Rough figures, taken from calculations and perturbed at random

wurtzite GaN (P63mc), Sn_Ga substitution next to substitutional Sn on the Ga sublattice
functional: approximate HSE06
binding energy at E_F = mid-gap: -0.19 eV

alpha-Al2O3 (R-3c), nearest-neighbor pair of an O vacancy and a vacancy on the Al site
functional: approximate HSE06
remark: v_Al can rearrange into a lower defect
defect-pair binding energy for v_Al(-3) + v_O(+2) → v_Al–v_O(-1): 3.03 eV

monoclinic HfO2 (P21/c), interstitial F directly beside a single Si atom replacing Hf
functional: approximate HSE06
remark: Si_Hf–F_i can rearrange into a lower defect; F_i can rearrange into a lower defect
association energy for Si_Hf(0) + F_i(-1) → Si_Hf–F_i(-1): 0.97 eV

wurtzite AlN (P63mc), Hf substituting for Al paired with an extra, interstitial N atom
functional: approximate HSE06
binding energy of the -2 complex: 3.37 eV

α-quartz SiO2, P on the Si sublattice and one Zr atom in place of a host Si atom side by side
functional: approximate HSE06
binding energy associated with P_Si(+1) + Zr_Si(0) → P_Si–Zr_Si(+1): 0.29 eV